ML estimates (not simulated directly).

## Bi2GeO5 (space group C2/c)
ML-r2SCAN results
electronic contribution to the dielectric constant from r2SCAN: 4.78